Formula & Space group & Functional & Remark & Result \\
\hline
amorphous Sr33.6La13.1O53.3 & - & ML-r2SCAN+rVV10 & a learned potential made the glass & modulus of elasticity in tension 55 GPa \\
GaAs0.5Sb0.5/MgS0.4375Se0.5625 on In0.375Al0.625As(001) & - & ML-HSE06+SOC & this method failed a lab check & barrier height for electrons going from GaAs0.5Sb0.5 to MgS0.4375Se0.5625 0.45 eV \\
sodium magnesium fluoride (001) (Pnma)/aluminum arsenide (110) (F-43m) stack & - & ML-r2SCAN+rVV10 with HSE06 band edges & - & barrier height for holes going from NaMgF3 to AlAs -6.38 eV \\
amorphous La61Si39 oxynitride with 40% N & - & ML-HSE & a learned potential made the glass & predicted band gap including tail states 3.74 eV \\
Ti9Se2(010) (Pbam) contact on gallium arsenide (110) (F-43m) & - & ML-r2SCAN+rVV10 with HSE06 band edges & this method failed a lab check & n-type barrier height 0.59 eV \\
La5ScAl3Si5Pt4 & P2/m & ML-r²SCAN & - & bare plasma frequency ω_pl 2.52 eV \\
C19H16Cl4O & P-1 & ML-HSE & - & predicted energy gap 3.99 eV \\
orthorhombic ordered Mg0.5Zn0.5S(010) surface & #31 & ML-RPBE & - & CO adsorption energy (RPBE) -0.28 eV \\